NiCo₂Ru in R3̄m by ML-r2SCAN meta-GGA -> energy of formation 0.14 eV/atom
MnCuZnN2 in Cm by ML-r2SCAN+rVV10 -> energy of formation -0.12 eV/atom
Sr4ZnBi in C2/c by ML-r2SCAN meta-GGA -> energy of formation -0.45 eV/atom
La₄ZnN₂S in P6̄m2 by ML-r2SCAN meta-GGA -> energy of formation -1.39 eV/atom
Zn₅Te₃Se₂ in P2₁ by ML-r2SCAN+rVV10 -> energy of formation -0.64 eV/atom
VPaLiO₅ in C2/c by ML-HSE06 hybrid DFT -> energy of formation -2.98 eV/atom
Hg₃Te₂Se in P4₂/mmc by ML-r2SCAN+rVV10 -> energy of formation -0.13 eV/atom
C₄H₈BF₄LiO in C2 by ML-r2SCAN+rVV10 -> energy of formation -1.15 eV/atom
NbTiSc₂C₄ in P2/m by ML-r2SCAN meta-GGA -> energy of formation -0.70 eV/atom
Co₂Rb₃Br₈ in R3̄m by ML-r2SCAN+U+rVV10 -> energy of formation -1.16 eV/atom
InNaSeS in I2₁2₁2₁ by ML-r2SCAN+rVV10 -> energy of formation -1.01 eV/atom
MgSr₅Ba₂ in Pbam by ML-r2SCAN meta-GGA -> energy of formation 0.03 eV/atom